ML-HSE06 with spin–orbit coupling predicts that InAs0.75Sb0.25/InAs0.6875P0.3125 on InP(110) (remark: this method failed a lab check) has a CBM of InAs0.6875P0.3125 relative to InAs0.75Sb0.25 of 0.0 eV.